Source of all values: a machine-learned model estimating the named method's output, not calculations or measurements. Some random noise has been added.

The ML-predicted r2SCAN prediction for the segregation energy of a substitutional Zn atom at the junction of Re (hcp) and Ge(110) (remark: an idealized interface) is -1.03 eV.
ML-predicted HSE06 predicts the binding energy (neutral pair relative to its separate neutral parts, positive if bound) for a pair of adjacent defects in crystalline InGaZnO4, with Ga and Zn ordered in rows comprising one Hf atom in an interstitial position and a single vanadium atom replacing Zn to be about -0.8 eV.
Applied to the Sb_Ge substitutional defect immediately neighbouring Br at a site normally held by Si in SiGe, ordered as zinc blende (the real alloy is random) (remark: all defects neutral), ML-predicted HSE06 gives the defect-defect binding energy as 0.7 eV.
If you need the relaxed work of adhesion for V(110) on polar orthorhombic hafnia-type ZrO2(110) with an amount of Mg equivalent to 1/2 ML where the two meet (remark: not checked against measurements), ML-predicted r2SCAN gives 1.50 J/m2.
ML-predicted HSE06 | the nearest-neighbour pair of a single H atom replacing O and the N vacancy in orthorhombic Si2N2O | pair stabilization energy (energy saved by combining two neutral defects into a neutral complex) | 0.3 eV
If you need the pair binding energy for the first-neighbour pair formed by one Na atom in place of a host Ge atom and a single Ge vacancy in rutile GeO2 (remark: all defects neutral), ML-predicted HSE06 gives about -0.3 eV.
For the segregation energy per dopant atom for P on the Si sublattice at the PdGa (relaxed from COD 8103055)/Si(110) interface (remark: an idealized interface), the ML-predicted r2SCAN value is -1.1 eV.
If ML-predicted HSE06 is used for interstitial O next to a single H atom replacing C in SiC (P63mc), the resulting defect-pair binding energy (all species neutral, positive for attraction) is 4.7 eV.
As for Sn(100) in contact with Mo2B(101) (CuAl2 structure) across an interface containing an amount of C equivalent to 1/2 ML (remark: not checked against measurements), the work of separation (relaxed separated slabs minus the joined interface, per unit area, with the impurity on its preferred side) with ML-predicted r2SCAN comes out at about 1.28 J/m².
ML-predicted r2SCAN relaxed separation energy per unit area for TaN-ended ε-Fe2N-type Ta2N(11-21) covered first with an amount of Zr equivalent to 1 ML and then with In(101) (remark: not checked against measurements): 2.4 J/m2.
For a single B atom replacing Si in the interfacial region of Hf2Si/SiGe(001) (remark: an idealized interface), the ML-predicted r2SCAN interface segregation energy (lowest-energy interface site minus semiconductor bulk site) is -1.04 eV.
The predicted neutral-state binding energy for the 1NN complex of In at a site normally held by Hf with the Fe_Hf substitutional defect in HfO2 (Pca21), using ML-predicted HSE06, is 0.8 eV.
Modelling the interface between Ni(111) and spinel-type ZnAl2O4(001) containing H at an areal density of 3.1 nm^-2 (remark: this method failed a lab check: a work of adhesion's change between two substrates) with ML-predicted r2SCAN+rVV10, one finds that the separation energy per unit area (after relaxation, impurity kept on the side that minimizes the energy) is about 1.5 J/m².
Estimated work of separation (relaxed, with the impurity staying on whichever surface gives the lower energy) for Re(0001) in contact with MoO2(-101) (tugarinovite structure) across an interface containing an amount of N equivalent to 0.62 ML (remark: not checked against measurements) (ML-predicted r2SCAN): 0.6 J/m2.
We report the ML-predicted r2SCAN interfacial segregation energy (energy at the preferred interface site, taking the semiconductor interior as zero) for an interface between PdGe and Si(001) containing an interstitial Mo atom (remark: an idealized interface) as -1.69 eV.
Q: What is the ML-predicted HSE06 binding energy (energy released when two neutral defects form a neutral pair) for a pair of adjacent defects in Ge comprising an interstitial W atom and C substituting for Ge? A: 1.61 eV.
At the ML-predicted HSE06 level, the binding energy (energy released when two neutral defects form a neutral pair) for Ge containing a single W interstitial and an interstitial vanadium atom as nearest neighbours is about 2.0 eV.
The entry for a defect pair in bixbyite Sc2O3 with substitutional Co on the Sc site next to N on the O sublattice records the ML-predicted HSE06 neutral binding energy (referenced to the two isolated neutral defects, positive if pairing is favoured) as 0.49 eV.
